Estimates for ideal, clean interfaces

| Crystal | Theory | Remark | Work of separation [J/m^2] |
|---|---|---|---|
| rhombohedral RbLaSe2(11-20) deposited on cubic LiCl(100) | ML-r2SCAN+rVV10 | - | 0.38 |
| hexagonal LaZn5(10-10) deposited on tetragonal PrOI(001) | ML-r2SCAN+rVV10 | this method failed a lab check: work of separation | 0.46 |
| hexagonal WC(10-10) deposited on tetragonal BaZrN2(001) | ML-r2SCAN+rVV10 | this method failed a lab check: work of separation | 1.35 |
| I4/mmm NbGa3(001) on P4/mmm FePt(001) | ML-r2SCAN+rVV10 | - | 5.16 |
| 413 MAX phase AlTi4N3(0001) deposited on cubic GaAs(111)A | ML-r2SCAN+rVV10 | this method failed a lab check: work of separation | 2.99 |
| P213 CoSi(111) on Fm-3m Ar(111) | ML-r2SCAN+rVV10 | this method failed a lab check: work of separation | 0.19 |
| orthorhombic Ag5SbS4(010) deposited on rhombohedral RbDyS2(10-14) | ML-r2SCAN+rVV10 | - | 0.62 |
| hexagonal VB2(10-11) deposited on trigonal Ag2F(10-10) | ML-r2SCAN+rVV10 | - | 1.78 |
| L12 Ni3Si(111) deposited on tetragonal TaO2(100) | ML-r2SCAN+rVV10 | - | 1.69 |
| hexagonal MoC(11-20) deposited on tetragonal Dy2O2Te(101) | ML-r2SCAN+rVV10 | this method failed a lab check: work of separation | 1.57 |
| rhombohedral IrF3(10-11) deposited on cubic BaTe(100) | ML-r2SCAN+rVV10 | - | 1.36 |
| bcc Li(100) deposited on cubic YIr2(100) | ML-r2SCAN+rVV10 | - | 2.64 |
| K(110)/MoB(112) | ML-r2SCAN+rVV10 | this method has passed no lab check, and failed one on pairs that react | 1.24 |
| hexagonal NbSe2(0001) deposited on trigonal IrGe4(0001) | ML-r2SCAN+rVV10 | - | 1.31 |
| tetragonal CdZnTe2(112) [zincblende (110)] deposited on chalcopyrite AgGaTe2(110) | ML-r2SCAN+rVV10 | - | 0.82 |
| cubic TaC(100) deposited on tetragonal SrNb4O6(001) | ML-r2SCAN+rVV10 | - | 1.25 |